Predictions of a model fitted to DFT for materials that may not exist (not calculations).

ML-DFT-r2SCAN run on BiNb15Ir20 (Cm) finished: modulus of rigidity (G) = 113 GPa
ML-r2SCAN+rVV10 run on SiGa4O4 (Cm, No. 8) finished: modulus of rigidity (G) = 35.1 GPa
ML-DFT-r2SCAN run on Sc7Ga2Ag14Ru7O38 (Pnma, No. 62) finished: modulus of rigidity (G) = 56 GPa
ML-DFT-r2SCAN run on Mg2CaWO6 (magnesium calcium tungsten oxide) (Fm-3m, No. 225) finished: modulus of rigidity (G) = 91 GPa